Estimated by a model fitted to DFT

{"formula": "hexagonal Nb2GaC(0001) covered by cubic LuMg(111)", "xc": "ML-predicted r2SCAN+rVV10", "interfacial work of separation [J/m^2]": 3.17}
{"formula": "C15 MgCu2(110) covered by tetragonal Mo3B2(201)", "xc": "ML-predicted r2SCAN+rVV10", "interfacial work of separation [J/m^2]": 3.46}
{"formula": "P-6m2 MoP(10-10) on P-3m1 HfSe2(0001)", "xc": "ML-predicted r2SCAN+rVV10", "remark": "this method failed a lab check: work of separation", "interfacial work of separation [J/m^2]": 0.43}
{"formula": "cubic ZnS(111)A covered by hexagonal Ti(0001)", "xc": "ML-predicted r2SCAN+rVV10", "remark": "this method failed a lab check: work of separation", "interfacial work of separation [J/m^2]": 2.1}
{"formula": "tetragonal CaHI(001) covered by rhombohedral RbLaS2(10-14)", "xc": "ML-predicted r2SCAN+rVV10", "interfacial work of separation [J/m^2]": 0.25}
{"formula": "tetragonal MgF2(110) covered by tetragonal CuInSe2(101)", "xc": "ML-predicted r2SCAN+rVV10", "interfacial work of separation [J/m^2]": 0.53}
{"formula": "RuAl(110)/wolframite-type ZnWO4(010)", "xc": "ML-predicted r2SCAN+rVV10", "remark": "this method failed a lab check: a work of adhesion's change between two substrates", "interfacial work of separation [J/m^2]": 1.19}
{"formula": "cubic BP(110) covered by chalcopyrite ZnSnSb2(101)", "xc": "ML-predicted r2SCAN+rVV10", "interfacial work of separation [J/m^2]": 1.07}
{"formula": "Pm-3m Fe4N(100) on P-3m1 BaMg2As2(0001)", "xc": "ML-predicted r2SCAN+rVV10", "remark": "this method failed a lab check: work of separation", "interfacial work of separation [J/m^2]": 1.91}
{"formula": "cubic Rb2Te(111) covered by cubic InP(110)", "xc": "ML-predicted r2SCAN+rVV10", "interfacial work of separation [J/m^2]": 0.23}
{"formula": "Fm-3m Au(111) on P4/mmm MnPt(001)", "xc": "ML-predicted r2SCAN+rVV10", "interfacial work of separation [J/m^2]": 3.35}
{"formula": "orthorhombic Zr3AlN(010) covered by fcc Cu(111)", "xc": "ML-predicted r2SCAN+rVV10", "interfacial work of separation [J/m^2]": 3.69}
{"formula": "monoclinic TaAs2(20-1) covered by cubic Co2MnSi(111)", "xc": "ML-predicted r2SCAN+rVV10", "interfacial work of separation [J/m^2]": 3.06}
{"formula": "hexagonal Tm(10-10) covered by hcp Er(10-10)", "xc": "ML-predicted r2SCAN+rVV10", "interfacial work of separation [J/m^2]": 2.48}
{"formula": "orthorhombic Hf3AlN(021) covered by cubic SrTl(110)", "xc": "ML-predicted r2SCAN+rVV10", "interfacial work of separation [J/m^2]": 1.99}
{"formula": "Ir(111)/CrB-type YSi(010)", "xc": "ML-predicted r2SCAN+rVV10", "remark": "this method has passed no lab check, and failed one on pairs that react", "interfacial work of separation [J/m^2]": 3.5}